Machine-learning estimates, not calculations

- Pm-3m SrMg(100) on I4/mmm In(001): surrogate r²SCAN+rVV10 work of separation 1.55 J/m²
- orthorhombic BiVO₄(010) with a Ni(110) overlayer: surrogate r²SCAN+rVV10 (remark: this method failed a lab check: work of separation) work of separation 1.59 J/m²
- I-42d CuAlTe2(110) on Fm-3m Na2Se(110): surrogate r²SCAN+rVV10 work of separation 0.5 J/m²
- CdO(100) with a MgAu(111) overlayer: surrogate r²SCAN+rVV10 (remark: this method failed a lab check: work of separation) work of separation 1.55 J/m²